Learned estimates of DFT results for materials that may not exist (not simulated directly).

Within ML-r2SCAN+rVV10, Au(001) on LaScO3(001) (orthorhombic perovskite structure) (remark: this method failed a lab check) is found to have an ideal work of separation of 1.00 J/m². Sr(111) on SrMoO4(001) (scheelite structure) was studied in ML-r2SCAN+rVV10 (remark: this method failed a lab check), where its ideal work of separation equals 1.08 J/m². Li(110) on ZrC(110) (rock salt structure) was studied in ML-r2SCAN+rVV10 (remark: this method failed a lab check), where its ideal work of separation equals 2.60 J/m². Within ML-r2SCAN+rVV10, CuAu (101) deposited on β-gallia-structured Ga₂O₃ (010) (remark: this method failed a lab check) is found to have an ideal work of separation of 1.45 J/m². Within ML-r2SCAN+rVV10, Ni (001) deposited on 4H-structured SiC (112̄0) (remark: this method failed a lab check) is found to have an ideal work of separation of 3.63 J/m². Within ML-r2SCAN+rVV10, Pb (111) deposited on BeAl₂O₄ (100) (remark: this method failed a lab check) is found to have an ideal work of separation of 0.90 J/m². Within ML-r2SCAN+rVV10, Mo(110) on ScN(001) (rock salt structure) (remark: this method failed a lab check) is found to have an ideal work of separation of 2.18 J/m². Within ML-r2SCAN+rVV10, K (110) deposited on Ti-terminated Ti₂GaC (0001) (remark: this method failed a lab check) is found to have an ideal work of separation of 1.11 J/m².